{"compound": "Ir5Sn6Bi", "space_group": "I4mm", "method": "ML-r2SCAN", "interband ε2 (1.5 eV)": 23.2}
{"compound": "Hf₂GeTe₂", "space_group": "Pnma", "method": "ML-r2SCAN", "interband ε2 (1.5 eV)": 12.3}
{"compound": "ZrFe₂Ni₃SnPd", "space_group": "I4/mmm", "method": "ML-r2SCAN", "interband ε2 (1.5 eV)": 29.0}
{"compound": "Hf₂Cu₂Ga₃", "space_group": "I4/mmm", "method": "ML-r2SCAN", "interband ε2 (1.5 eV)": 24.4}
{"compound": "GaRhNb₂", "space_group": "Cmcm", "method": "ML-r2SCAN", "interband ε2 (1.5 eV)": 34.8}
{"compound": "ordered Zr₀.₅Ti₀.₅Rh₂Ga", "space_group": "P4/mmm", "method": "ML-r2SCAN", "interband ε2 (1.5 eV)": 17.6}
{"compound": "Sc₂TaC₃", "space_group": "P-3m1", "method": "ML-r2SCAN", "interband ε2 (1.5 eV)": 14.2}
{"compound": "AsNi₂Ga₃", "space_group": "Cmcm", "method": "ML-r2SCAN", "interband ε2 (1.5 eV)": 20.5}
{"compound": "LaNiRhGaAl", "space_group": "Pmmn", "method": "ML-r2SCAN", "interband ε2 (1.5 eV)": 21.1}
{"compound": "Ba₃Sn₇PdRh", "space_group": "Cmm2", "method": "ML-r2SCAN", "interband ε2 (1.5 eV)": 19.1}
{"compound": "Ba6Zr5Zn", "space_group": "Cmmm", "method": "ML-r2SCAN", "interband ε2 (1.5 eV)": 22.3}
{"compound": "Sr₃Zn₂Ge₄", "space_group": "C2/m", "method": "ML-r2SCAN", "interband ε2 (1.5 eV)": 12.4}